Machine-learning estimates, not calculations

α-quartz GeO2, H_i interstitial next to a Mn interstitial
functional: ML-predicted HSE06
binding energy (positive if they attract) (Fermi level at mid-gap): -0.47 eV